These calculated values have been blurred a little, so none is exact

Formula, Symmetry, System, Theory, Remark, Result
HfZrO4, Pc, "Sb_i in charge state -1, ordered ferroelectric", approximate r2SCAN, "In r2SCAN a form with the displaced host atom further from the guest, or the host further rearranged, lies up to 0.4 eV below the lowest compact form", kinetic barrier to long-range diffusion (along [0 0 1]) 0.96 eV
Ga2O3, C2/m, "interstitial Ta, q = +3, β-phase", approximate HSE06, "In r2SCAN a form with the displaced host atom further from the guest, or the host further rearranged, lies up to 0.5 eV below the lowest compact form", long-range migration barrier (along [0 0 1]) 1.42 eV
3C-SiC, -, Sn_int carrying total charge +2, approximate HSE06, "The final single points moved r2SCAN's barrier by +0.29 eV, so it depends on the k-points, or on which electronic state a run finds; In r2SCAN another form that isn't compact lies up to 0.3 eV below the one that the barrier counts from; At the lowest form or the saddle a carrier is only weakly bound, and spreads over much of the supercell; At the highest saddle the closed shell isn't the lowest electronic state", migration barrier (in all three dimensions) 3.73 eV
wurtzite AlN, P63mc, B on Al's site next to Hf on Al's site, approximate HSE06, -, thermodynamic charge transition level (+1/0) from the valence band 5.08 eV
wurtzite GaN, -, H_i defect directly beside Si substituting for Ga, approximate HSE06, -, association energy for Si_Ga(+1) + H_i(+1) → Si_Ga–H_i(+2) -0.45 eV
monoclinic HfO2, P21/c, "extra, interstitial F atom", approximate HSE06, the host may rearrange around F_i(0); F_i can rearrange into a lower defect, transition level below conduction band (0/-1) 4.28 eV
alpha-quartz SiO2, P3221, As_Si-Hf_Si complex, approximate HSE06, -, "binding energy, neutral complex from neutral partners 0.01 eV"
Y3Al5O12, Ia-3d, "Ni interstitial in the +2 charge state, garnet, unpaired electrons: 2", approximate r2SCAN, -, migration energy (in all three dimensions) 1.09 eV
diamond cubic Si, Fd-3m, C on Si's site next to interstitial H, approximate HSE06, -, binding energy (positive if they attract) (C_Si(0) + H_i(0) → C_Si–H_i(0)) 1.3 eV
bulk 2H-MoS2, -, complex of tungsten in place of one molybdenum atom and a vacant molybdenum site, approximate HSE06, -, binding energy of the pair in charge state -2 0.23 eV
antiferrodistortive SrTiO3, -, La on Sr's site next to a vacancy of Sr, approximate HSE06, "sensitive to the host's soft mode; the perfect host can distort, which the reference lacks", reaction energy gain for La_Sr(+1) + v_Sr(-2) → La_Sr–v_Sr(-1) 0.26 eV
hexagonal BN, -, single C atom replacing N as a nearest neighbour of a single Be atom replacing B, approximate HSE06, -, -1/-2 level relative to the VBM 3.34 eV
rhombohedral LaAlO3, -, Ca on La's site next to Ca on La's site, approximate HSE06, -, thermodynamic 0/-1 level above the valence band -0.04 eV
quartz-type GeO2, -, Mg on the Ge site, approximate HSE06, the host may rearrange around Mg_Ge(0), "0/-1 level, VBM-referenced 1.87 eV"
ZnSe, F-43m, "migration of interstitial Ni, zinc-blende, charge 0", approximate r2SCAN, -, migration enthalpy (in all three dimensions) 0.95 eV
monoclinic ZrO2, -, Mg on Zr's site next to Ti on Zr's site, approximate HSE06, the host may rearrange around Mg_Zr–Ti_Zr(+2); the host may rearrange around Mg_Zr(+2); the host may rearrange around Ti_Zr(+2), binding energy (positive if they attract) (Fermi level at the host's own trapped hole's level) -0.23 eV